Calculated results with some random noise added

[approximate HSE06] monoclinic ZrO2, nearest-neighbor pair of a missing O atom and substitutional Cl on the O sublattice (remark: Cl_O–v_O(+5) may not be converged; the host may rearrange around Cl_O(+3)): binding energy evaluated at the host's own trapped hole's level = -0.23 eV
[approximate HSE06] HfZrO4 (Pc), V_Zr vacancy paired with a hydrogen atom at an interstitial site, an ordered alloy (remark: the host may rearrange around v_Zr–H_i(+2); a lower state of v_Zr–H_i(+2) may be missing; v_Zr(0) can rearrange into a lower defect; the host may rearrange around v_Zr(0); v_Zr can rearrange into a lower defect): energy gain upon v_Zr(0) + H_i(+1) + h⁺ → v_Zr–H_i(+2) = 1.67 eV
[approximate HSE06] β-Si3N4, H_i interstitial beside P in place of one Si atom: stabilization energy of the pair in P_Si(+1) + H_i(-1) → P_Si–H_i(0) = 1.64 eV
[approximate HSE06] wurtzite ZnO, Zn vacancy beside Si replacing a Zn atom: binding energy of the pair in charge state +2 = 1.4 eV
[approximate HSE06] bulk 2H-MoS2, Se atom occupying a S site paired with Ti at a Mo site: energy gain upon Se_S(0) + Ti_Mo(-2) → Se_S–Ti_Mo(-2) = 0.1 eV
[approximate HSE06] α-quartz SiO2, Al on Si's site next to F on O's site: complex binding energy for total charge -2 = -0.76 eV
[approximate HSE06] hexagonal GaN, complex of a F_N substitution and Fe substituting for Ga: neutral complex dissociation energy = 1.3 eV
[approximate HSE06] MgO (Fm-3m), Na-on-Mg substitution paired with the Sc-on-Mg substitution at nearest-neighbour distance: E_B (neutral) = 6.18 eV
[approximate HSE06] monoclinic Ga2O3, Si on Ga's site next to interstitial O: complex binding energy with E_F at the host's own trapped hole's level = -1.16 eV
[approximate HSE06] bixbyite In2O3 (Ia-3), Zr on the In site beside Al on the In site: neutral-state association energy = -0.05 eV
[approximate HSE06] SiGe, ordered as zinc blende (the real alloy is random), Sn at a Ge site beside a Sn atom occupying a Ge site (remark: Sn_Ge–Sn_Ge(0) can rearrange into a lower defect; Sn_Ge(0) can rearrange into a lower defect): binding energy (positive if they attract) (between neutral defects) = -0.2 eV
[approximate HSE06] zinc-blende AlAs (F-43m), oxygen replacing an arsenic atom paired with a vacant aluminum site (remark: v_Al can rearrange into a lower defect): neutral binding energy = 2.9 eV
[approximate HSE06] α-Al2O3 (R-3c), complex of magnesium substituting for aluminum and nitrogen substituting for oxygen: binding energy (positive if they attract) (between neutral defects) = 1.15 eV
[approximate HSE06] monoclinic HfO2, one F atom in an interstitial position as a nearest neighbour of Sc occupying one Hf site (remark: Sc_Hf–F_i can rearrange into a lower defect; F_i can rearrange into a lower defect): binding energy evaluated at mid-gap = -0.42 eV
[approximate HSE06] CuAu-type InGaAs2, Te at a site normally held by As directly beside Te at a site normally held by As, an ordered alloy: binding energy for E_F pinned at the conduction band's bottom = -0.14 eV
[approximate HSE06] zinc-blende CdTe, single P atom replacing Te in the first coordination shell of a single Cd vacancy (remark: the host may rearrange around P_Te–v_Cd(-1); P_Te–v_Cd can rearrange into a lower defect): energy gain upon P_Te(-1) + v_Cd(0) → P_Te–v_Cd(-1) = 0.33 eV